Machine-learning estimates for materials that may not exist (not simulated directly).

[ML-r²SCAN] Tl2Si3Ge3MoO16 [P21/c]: bulk modulus = 43.6 GPa